# Surrogate-model predictions

| formula | space group | system | method | E$_{surf}$ [J/m²] |
|---|---|---|---|---|
| AcAgSSe | P4/nmm, no. 129 | (001) slab | ML-r2SCAN | 0.53 |
| Li$_2$H$_{25}$C$_{21}$S$_2$N$_3$O$_{15}$ | P-1, no. 2 | (1-11) slab | ML-r2SCAN | 0.15 |